Machine-learning estimates, not calculations

1. Fm-3m InTe(100) on I41/amd WB(001): ML-predicted r2SCAN+rVV10 ideal work of separation 1.5 J m⁻²
2. P63/mmc Ti2GaN(0001) on Fd-3m LaNi2(110): ML-predicted r2SCAN+rVV10 ideal work of separation 3.9 J m⁻²
3. P-3m1 Ni2In3(10-10) on P63/mmc Nb2GaC(0001): ML-predicted r2SCAN+rVV10 ideal work of separation 3.8 J m⁻²
4. perovskite GdScO3(001) deposited on γ-AgI(110): ML-predicted r2SCAN+rVV10 ideal work of separation 0.5 J m⁻²
5. Ca(001) on top of CoSi2(110) (fluorite structure): ML-predicted r2SCAN+rVV10 (remark: this method has passed no lab check, and failed one on pairs that react) ideal work of separation 2.3 J m⁻²
6. tetragonal Hf3Ge(100) deposited on orthorhombic Pd7Se4(100): ML-predicted r2SCAN+rVV10 ideal work of separation 4.3 J m⁻²
7. hexagonal ZnO(10-10) deposited on α-ThSiO4(110): ML-predicted r2SCAN+rVV10 ideal work of separation 1.2 J m⁻²
8. marcasite-type CuSe2(010) deposited on C49 ZrSi2(021): ML-predicted r2SCAN+rVV10 ideal work of separation 1.2 J m⁻²
9. Fd-3m Si(111) on F-43m CdTe(110): ML-predicted r2SCAN+rVV10 ideal work of separation 1.4 J m⁻²
10. TaN(10-11) [P-6m2] deposited on hexagonal Cd(10-10): ML-predicted r2SCAN+rVV10 ideal work of separation 2.7 J m⁻²
11. P6/mmm TaB2(10-12) on P63mc CuI(11-20): ML-predicted r2SCAN+rVV10 (remark: this method failed a lab check: work of separation) ideal work of separation 1.6 J m⁻²
12. cubic NbC(100) deposited on hexagonal VP(10-10): ML-predicted r2SCAN+rVV10 ideal work of separation 1.3 J m⁻²
13. orthorhombic Ag3PS4(100) deposited on α-ThSiO4(100): ML-predicted r2SCAN+rVV10 ideal work of separation 0.7 J m⁻²
14. orthorhombic ScAlO3(001) deposited on cubic Cs2TeCl6(110): ML-predicted r2SCAN+rVV10 ideal work of separation 0.4 J m⁻²
15. D03 Fe3Al(111) deposited on hexagonal PbI2(0001): ML-predicted r2SCAN+rVV10 (remark: this method failed a lab check: work of separation) ideal work of separation 0.9 J m⁻²
16. fcc Ni(100) deposited on cubic Rb2O(111): ML-predicted r2SCAN+rVV10 (remark: this method failed a lab check: work of separation) ideal work of separation 0.6 J m⁻²